Estimates, from a fitted model

Columns: ML-estimated dielectric constant ε_∞; ML-estimated Young's modulus [GPa]; ML-estimated volume per atom [Å³ per atom]; ML-estimated melting point T_m [K]
Pbcn Sr0.25Mg0.75F2 | 1.9, 94, 12.6, 1400
Sm0.99Lu0.01F3 | 2.5, 120, 12.9, 1500
Ca1 Ho2 O4 | 3.8, 166, 13.8, 2400
BrDy3S4 | 5.8, 75, 24, 1800
Br5 Cs3 K2 | 2.5, 17.6, 41, 880
Cl1 P1 Zr1 | 7.2, 57, 23, 1300
Fe2 O4 Se1 | 4.3, 97, 12.5, 1200
O3 Tb1 Y1 | 3.9, 189, 14.4, 2500
TbNdO3 | 4.2, 176, 14.8, 2400
N7 O30 Ta5 | 3.2, 48.5, 13.8, 810
LuBr3 | 3.4, 24.0, 33, 1200
Li7SbS3O15 | 2.4, 67, 11.1, 1100
I6 W1 | 8, 18.3, 38, 570
Sb4 Si3 | 17, 54, 28, 820
Ca2 Mo1 O6 Zn1 (Fm-3m, cubic) | 4.7, 158, 11.6, 1800
Co1 K1 Mo2 S8 | 6.4, 32.6, 23, 1000